Na2CuSiS4 (Pmn21) was studied in ML-r2SCAN, where its μ0M equals 0.03 T.